Machine-learning estimates, not calculations

When the nearest-neighbour pair of the Cu_i defect and one As atom in place of a host Si atom in diamond cubic Si is calculated with surrogate HSE06, the binding energy (positive if they attract) (As_Si(+1) + Cu_i(0) → As_Si–Cu_i(+1)) is 0.04 eV.
We ran ML-HSE06 on the O_C-Sb_Si pair in 4H-SiC (space group P63mc) and found that its energy gain upon O_C(0) + Sb_Si(+1) → O_C–Sb_Si(+1) is 1.73 eV.
When the interstitial Sr atom [+2] in SiGe (space group F-43m) (ordered zinc-blende) is calculated with estimated HSE06, the energy barrier for diffusion (excluding formation) is 1.69 eV.
We ran ML-r2SCAN on the Be_Zr–V_Zr complex, q = -6 in monoclinic ZrO2 and found that its hopping barrier for long-range diffusion is 2.06 eV.
When a pair made of an interstitial vanadium atom and potassium substituting for lanthanum in hexagonal La₂O₃ is calculated with surrogate HSE06, the binding energy of the complex (K_La⁰ + vanadiumᵢ⁺³ ⇌ (K_La-vanadiumᵢ)⁺³, energy released on pairing) is 1.68 eV.
When Y on the Ge sublattice in the first coordination shell of P at a site normally held by O in rutile GeO2 is calculated with ML-predicted HSE06 (remark: shallow levels aren't counted), the +2/0 ionization level above the VBM is 1.88 eV.
When one In atom in place of a host Si atom immediately neighbouring B substituting for Si in β-Si3N4 is calculated with surrogate HSE06, the charge-conserving binding energy for B_Si(0) + In_Si(-1) → B_Si–In_Si(-1) is 0.52 eV.
When Fe at an Al site paired with an In atom occupying an Al site in α-Al2O3 is calculated with ML-HSE06, the binding energy (positive if they attract) (Fe_Al(0) + In_Al(0) → Fe_Al–In_Al(0)) is 0.07 eV.